Surrogate-model predictions

## hafnon (HfSiO4), complex of an Al atom occupying a Hf site and Sr at a Hf site
ML-predicted HSE06 results
remark: shallow levels aren't counted
transition level above valence band (-1/-2): 1.67 eV

## β-Ga2O3 [C2/m], nearest-neighbour configuration of the S-on-O substitution and Mn substituting for Ga
surrogate HSE06 results
remark: shallow levels aren't counted
+5/+4 ionization level above the VBM: 0.55 eV

## 4H-SiC, Ga_Si substitutional defect as a nearest neighbour of a single Lu atom replacing Si
surrogate HSE06 results
remark: shallow levels aren't counted
transition level above valence band (-1/-2): 1.44 eV

## monoclinic ZrO2 [P21/c], Se on O's site next to W on Zr's site
ML-predicted HSE06 results
remark: shallow levels aren't counted
transition level for 0/-1 relative to the VBM: 4.57 eV

## monoclinic HfO2, single N interstitial as a nearest neighbour of N substituting for O
surrogate HSE06 results
remark: shallow levels aren't counted
thermodynamic charge transition level (+4/+2) from the valence band: 1.02 eV

## alpha-Al2O3 [R-3c], complex of a Ca atom occupying an Al site and interstitial Li
ML-predicted HSE06 results
remark: shallow levels aren't counted
transition level above valence band (0/-2): 7.9 eV

## silicon, Au-on-Si substitution immediately neighbouring Ag occupying one Si site
estimated HSE06 results
remark: shallow levels aren't counted
ε(0/-1) − E_V: 0.69 eV

## wurtzite AlN, As on N's site next to Si on Al's site
surrogate HSE06 results
remark: shallow levels aren't counted
+3/+2 thermodynamic level (from VBM): 0.07 eV

## wurtzite GaN, interstitial Be next to interstitial Be
surrogate HSE06 results
remark: shallow levels aren't counted
thermodynamic charge transition level (+2/+1) from the valence band: 3.04 eV

## Hf0.5Zr0.5O2 in hafnia's polar orthorhombic form, with Hf and Zr in alternate (001) planes, O on Zr's site next to Sr on Hf's site
ML-predicted HSE06 results
remark: shallow levels aren't counted
-6/-7 ionization level above the VBM: 5.54 eV

## α-quartz SiO2, P_Si-Li_i complex
ML-HSE06 results
remark: shallow levels aren't counted
ε(+2/0) above the valence band maximum: 4.31 eV

## β-Si3N4 [P63/m], nearest-neighbour configuration of interstitial C and one Ge atom in place of a host Si atom
ML-HSE06 results
remark: shallow levels aren't counted
E(-2/-4) − E_VBM: 5.6 eV